Neural-network predictions (not calculations).

Compound; Functional; Predicted first layer's gap [eV]
ZnSe/In0.0625Al0.9375As0.5625Sb0.4375 heterojunction grown on GaSb(001); ML-HSE06 + SOC; 1.15
Si/SiGe (Ge fraction 0.25) heterojunction grown on Ge(110); ML-HSE06 + SOC; 0.81
In0.1875Al0.0625Ga0.75As0.4375P0.5625/GaAsSb (Sb fraction 0.3125) heterojunction grown on Si0.5Ge0.5(110); ML-HSE06 + SOC; 1.70
InAsP (P fraction 0.9375)/InAlAs (In fraction 0.5) heterojunction grown on InP(110); ML-HSE06 + SOC; 1.32
In0.3125Al0.6875As/AlAs0.625Sb0.375 on InP(001); ML-HSE06 + SOC; 1.70
Cd0.75Mg0.25S0.6875Te0.3125/AlGaSb (Al fraction 0.625) heterojunction grown on GaSb(001); ML-HSE06 + SOC; 1.64
ZnMgSe (Zn fraction 0.8125)/InAlAs (In fraction 0.75) heterojunction grown on GaAs(001); ML-HSE06 + SOC; 2.47
In0.125Al0.8125Ga0.0625N/AlGaP (Al fraction 0.375) heterojunction grown on AlN(0001); ML-HSE06 + SOC; 3.79